Source of all values: a machine-learned model estimating the named method's output, not calculations or measurements. Some random noise has been added.

Turning to NbNi3 (relaxed from COD 1522733) on SiGe(001) with the gallium-on-Si substitution at the interface (remark: an idealized interface), the ML-r2SCAN meta-GGA energy of segregation (dopant at the optimal interface site minus dopant in the semiconductor) amounts to -0.70 eV.
The segregation energy (dopant energy at the best interface site minus that inside the semiconductor) obtained with ML-r2SCAN meta-GGA for nitrogen at an interstitial site located at the silicon(110)/IrGa boundary (remark: an idealized interface) is -1.7 eV.
ML-r2SCAN meta-GGA bulk-to-interface segregation energy for one manganese atom in an interstitial position at the interface of silicon(001) with an overlayer of HfZn2 (remark: an idealized interface): -1.7 eV.
For interstitial palladium in the interfacial region of palladium/SiGe(110) (remark: an idealized interface), the segregation energy (dopant energy at the best interface site minus that inside the semiconductor) at the ML-r2SCAN meta-GGA level of theory is -2.46 eV.
We consider the Ni_i defect at the interface of silicon(111) with an overlayer of HfIr3 (remark: an idealized interface), for which the ML-r2SCAN meta-GGA segregation energy is -1.6 eV.
ML-r2SCAN meta-GGA bulk-to-interface segregation energy for a single phosphorus atom replacing Ge located at the germanium(110)/silver boundary (remark: an idealized interface): -1.2 eV.
Within ML-r2SCAN meta-GGA, the interfacial segregation energy for an interstitial zirconium atom at the junction of Rh2Si and silicon(111) (remark: an idealized interface) comes to about -3.7 eV.
According to ML-r2SCAN meta-GGA, the interface segregation energy (lowest-energy interface site minus semiconductor bulk site) for the Au_i defect at the interface of silicon(110) with an overlayer of europium disilicide (ThSi2 type) (remark: an idealized interface) equals -3.6 eV.
Our ML-r2SCAN meta-GGA estimate of the solute segregation energy (energy with the dopant at its preferred interface site less that with it in the semiconductor) for the N_Si substitutional defect at the silicon(001) face beneath a layer of CaGe (remark: an idealized interface) is -1.78 eV.
In the case of a single chlorine interstitial at the interface that germanium(001) forms with gadolinium disilicide (remark: an idealized interface), the best-site segregation energy (interface minus semiconductor interior) from ML-r2SCAN meta-GGA is about -4.76 eV.
Property: bulk-to-interface segregation energy; system: an interface between lithium (bcc) and silicon(111) containing substitutional bismuth on the Si site (remark: an idealized interface); ML-r2SCAN meta-GGA value: -1.77 eV.
ML-r2SCAN meta-GGA segregation energy per atom (most stable interface position minus a position inside the semiconductor) for zinc on a host lattice site located at the silicon(110)/Ir2Si (Co2Si type) boundary (remark: an idealized interface): -1.5 eV.
This section concerns an interstitial niobium atom where Y3Si5 meets germanium(110) (remark: an idealized interface), whose best-site segregation energy in ML-r2SCAN meta-GGA is -2.1 eV.
Using ML-r2SCAN meta-GGA, we find that the segregation energy for Ti3Pt5 (relaxed from COD 1522192) on silicon(111) with a single tantalum interstitial at the interface (remark: an idealized interface) is -1.8 eV.
According to ML-r2SCAN meta-GGA, the dopant segregation energy (best interface site relative to the semiconductor interior, negative if the interface is preferred) for a single aluminum interstitial at the junction of calcium (fcc) and silicon(110) (remark: an idealized interface) equals -2.94 eV.
ML-r2SCAN meta-GGA | osmium on silicon(001) with one tin atom in place of a host Si atom at the interface (remark: an idealized interface) | dopant segregation energy (positive if the dopant prefers the semiconductor interior to every interface site) | -1.21 eV
